Estimates, from a fitted model

Each compound, then its ML-estimated C11 [gigapascals]
Tm3Cr3Ga2Si (thulium chromium gallium silicide): 161
intermetallic Fe0.9Pd0.1: 206
Sc0.99Mg0.01CO3 (R-3c, rhombohedral): 254
TiBe2SnSe6 (titanium beryllium tin selenide): 63
InTe3As2P: 49.9
C1.47Zn0.53S: 54
Rb3Tl2CdCl7 (rubidium thallium cadmium chloride): 32.7
intermetallic Nb0.41Zr0.59: 141
intermetallic HfFe7: 199
KAl3: 69
intermetallic CePd0.06Ni2.94: 178
MgAs2 (magnesium arsenide): 51
intermetallic GdZn0.96Ga0.04: 88
intermetallic TaCo0.96Ni0.04: 341
Rb2Al2CuSnF14: 79
Ce2Ho2O7 (cerium holmium oxide): 329
FeTm2O4 (iron thulium oxide): 227
Cs3Y3BiF15 (cesium yttrium bismuth fluoride): 80
SrLaF5 (strontium lanthanum fluoride): 126
Er2Mg3Si3O12 (Ia-3d, cubic): 253
K3AsS3: 31.8
GaSi11.76Ag0.24: 143
Gd1.48Y0.52O3: 215
CuFeYSrO5: 272